compound & symmetry & theory & static dielectric constant ε_0 \\
\hline
SnAgLaCs4S13 & P2_1/m & ML-r2SCAN and r2SCAN+rVV10 & 8.3 \\
TiTh2O6 & Aea2 & ML-HSE06 & 30.7 \\
CaIn2O4 & Pnma & ML-r2SCAN+rVV10 & 16.9 \\
SrLa3MgAlO8 & Amm2 & ML-r2SCAN+U, with HSE06's ε∞ & 31.3 \\
NaAsTe2 & P-1 & ML-r2SCAN and r2SCAN+rVV10 & 16.0 \\
Al3Ga5As8 & P2/c & ML-r2SCAN & 12.2 \\
TiZrBa2S6 & Cm & ML-r2SCAN and r2SCAN+rVV10 & 87 \\
caesium hypophosphite & Pnma & ML-r2SCAN+U, with HSE06's ε∞ & 5.09 \\
HoOI3 & P4_2/mnm & ML-r2SCAN+U+rVV10 and HSE06 & 11.6 \\
CrScSrO4 & Pnma & ML-r2SCAN+U and PBEsol+U & 17.4 \\
MnVBi2O8F2 & Cc & ML-r2SCAN+U and HSE06 & 25.4 \\
Cd6Zn4Mg2Se3S9 & C2 & ML-r2SCAN and r2SCAN+rVV10 & 8.6 \\